{"formula": "Mg6Te5Se", "sg": "R32", "xc": "ML-r²SCAN+rVV10", "shear elastic modulus [GPa]": 26}
{"formula": "AcPtAl2Ge", "sg": "I4mm", "xc": "ML-r2SCAN", "shear elastic modulus [GPa]": 57}
{"formula": "Y6InSc2", "sg": "P-31m", "xc": "ML-r2SCAN", "shear elastic modulus [GPa]": 27}
{"formula": "Y2Mo3Pd2Pt4Rh", "sg": "R3", "xc": "ML-r2SCAN", "shear elastic modulus [GPa]": 77}
{"formula": "RbNa2BO3", "sg": "Pmmn", "xc": "ML-r2SCAN", "shear elastic modulus [GPa]": 24}
{"formula": "Fr2Li2HfTe4", "sg": "C222", "xc": "ML-r²SCAN+rVV10", "shear elastic modulus [GPa]": 9}
{"formula": "HgCd15Be8O24", "sg": "P1, No. 1", "xc": "ML-r²SCAN+rVV10", "shear elastic modulus [GPa]": 36}
{"formula": "Y6NiIr5", "sg": "Cmmm, No. 65", "xc": "ML-r2SCAN", "shear elastic modulus [GPa]": 44}
{"formula": "Y2SrZn6", "sg": "C2/m, No. 12", "xc": "ML-r2SCAN", "shear elastic modulus [GPa]": 25}
{"formula": "Sc2TaAlC2", "sg": "P4/nmm, No. 129", "xc": "ML-r2SCAN", "shear elastic modulus [GPa]": 97}
{"formula": "NbWV4", "sg": "F-43m, No. 216", "xc": "ML-r2SCAN", "shear elastic modulus [GPa]": 76}
{"formula": "HfSc2CoNi6As4O22", "sg": "I222", "xc": "ML-r²SCAN+U", "shear elastic modulus [GPa]": 77}